Machine-learning estimates, not calculations

According to surrogate r2SCAN, C migration by the vacancy mechanism in Sc2O3 [Ia-3] (bixbyite, on O's site, paired with a vacancy of O, charge +2) has a migration barrier of 1.77 eV.

According to ML-predicted HSE06, Al on Zn's site next to Ti on Zn's site in InGaZnO4 [P2/m] (an ordered alloy) has a binding energy (positive if they attract) (between neutral defects) of -0.59 eV.

At the estimated HSE06 level, a substitutional selenium impurity at the nitrogen site neighboring interstitial hydrogen (Se(N)–H(i)) in beta-silicon nitride shows a binding energy (positive if they attract) (Fermi level at the conduction band's bottom) of -0.17 eV.

At the estimated HSE06 level, a substitutional calcium impurity at the aluminum site neighboring a substitutional sodium impurity at the aluminum site (CaAl–NaAl) in aluminum nitride shows a binding energy (positive if they attract) (Ca_Al(+1) + Na_Al(+1) → Ca_Al–Na_Al(+2)) of 0.4 eV.

At the surrogate HSE06 level, a substitutional germanium impurity at the boron site neighboring interstitial lithium (Ge(B)–Li(i)) in cubic boron arsenide [#216] shows a binding energy (positive if they attract) (Ge_B(+1) + Li_i(+1) + 2 e⁻ → Ge_B–Li_i(0)) of 0.09 eV.

According to ML-HSE06, interstitial fluorine neighboring interstitial lithium (F(i)–Li(i)) in silicon (remark: shallow levels aren't counted) has a transition level above valence band (+2/0) of 0.29 eV.

At the surrogate HSE06 level, a carbon-site vacancy neighboring interstitial fluorine (V(C)–F(i)) in 3C-silicon carbide [#216] shows a binding energy (positive if they attract) (Fermi level at mid-gap) of 2.59 eV.

At the surrogate HSE06 level, a substitutional silicon impurity at the titanium site neighboring interstitial fluorine (Si(Ti)–F(i)) in anatase titanium dioxide shows a binding energy (positive if they attract) (Si_Ti(0) + F_i(0) → Si_Ti–F_i(0)) of 0.27 eV.

According to ML-HSE06, niobium hopping between interstitial positions in corundum alumina (+5 charge state) has a migration barrier of 4.69 eV.

According to ML-r2SCAN, vacancy-mediated manganese diffusion on the yttrium sublattice in bixbyite yttrium oxide (-2 charge state) has a migration barrier of 2.54 eV.

At the ML-HSE06 level, Zr on Ga's site next to a vacancy of Ga in zinc-blende GaAs [F-43m] shows a binding energy (positive if they attract) (Zr_Ga(+1) + v_Ga(-2) → Zr_Ga–v_Ga(-1)) of 0.8 eV.

According to ML-estimated HSE06, a substitutional strontium impurity at the copper site neighboring interstitial vanadium in cubic cuprous oxide [#224] has a binding energy (positive if they attract) (Sr_Cu(-1) + vanadium_i(0) → Sr_Cu–vanadium_i(-1)) of 0.77 eV.